About these data: all values are estimated by a machine-learned model of the named method and are neither calculated nor measured. Some random noise has been added.

In the case of the Cr interstitial placed at the BaGe (relaxed from COD 2311050)-on-Si(001) interface (remark: an idealized interface), the segregation energy from ML-estimated r2SCAN is -1.7 eV.
The ML-estimated HSE06 result for the defect-pair binding energy (all species neutral, positive for attraction) of a pair of adjacent defects in Si2N2O comprising one C atom in place of a host O atom and an interstitial Cu atom is 4.5 eV.
The table lists the ML-estimated HSE06 total cluster binding energy for a vacant site bordered by three In and one Sb in substitutional positions in silicon (remark: all defects neutral) as 6.5 eV.
The interfacial work of separation (both surfaces relaxed, impurity retained by the one that binds it more strongly) for Pb(111) on Hf-ended HfB2(0001) (aluminium diboride structure) with C impurities at 1.3e15 cm⁻² between them (remark: this method has passed no lab check, and failed one on pairs that react), according to ML-estimated r2SCAN+rVV10, is 1.0 J/m².
With the ML-estimated r2SCAN functional, the interfacial segregation energy (energy at the preferred interface site, taking the semiconductor interior as zero) for the Ag_i defect at the plane of contact between amorphous Al0.7Ca0.3O1.35 and SiGe3(001) (remark: an idealized interface; a learned potential made the glass) works out to -1.3 eV.
The pair dissociation energy (energy needed to split the neutral pair into isolated neutral defects) for interstitial Fe immediately neighbouring Bi at a site normally held by Ge in SiGe, ordered as zinc blende (the real alloy is random), according to ML-estimated HSE06, is about 0.3 eV.
Within the ML-estimated r2SCAN approximation, the film-substrate work of separation (including relaxation, with the impurity remaining on the surface where it is more stable) for the La(001)/β-YF3-type YF3(010) interface after the addition of a sheet density of 4.8e14 O atoms per cm² (remark: not checked against measurements) takes the value 1.0 J/m2.
If ML-estimated r2SCAN is used for Rh(111) on LiF(001) (rock salt structure) with a sheet density of 2.3e14 S atoms per cm² between them (remark: not checked against measurements), the resulting work of separation is about 0.06 J/m².
The entry for CuAu(101) on B-ended NbB2(0001) (aluminium diboride structure) with 3.0 Cl atoms per square nanometre between them (remark: this method has passed no lab check, and failed one on pairs that react) records the ML-estimated r2SCAN+rVV10 work of separation after relaxation as 1.09 J/m².
Here the trapping energy (energy released when the neutral cluster binds one more neutral interstitial) for the defect in silicon made by adding the Nb interstitial to a dopant-vacancy complex of composition BV is given by ML-estimated HSE06 as 3.40 eV.
Here the binding energy (neutral pair relative to its separate neutral parts, positive if bound) for the first-neighbour pair formed by an interstitial B atom and the As_Si substitutional defect in SiGe, ordered as zinc blende (the real alloy is random) is given by ML-estimated HSE06 as about 0.7 eV.
The ML-estimated HSE06 number for the incremental binding energy (separate cluster and interstitial minus the combined complex, all neutral) of the defect in Ge (Fd-3m) made by adding Ti at an interstitial site to the vacancy-centred Mg2V cluster is about 2.02 eV.
In ML-estimated r2SCAN, the relaxed work of separation (impurity left on the energetically preferred surface) associated with the interface between Ga(010) and CoSi(001) (FeSi structure) containing 4.2e14 F atoms per square centimetre (remark: not checked against measurements) is 1.3 J/m2.
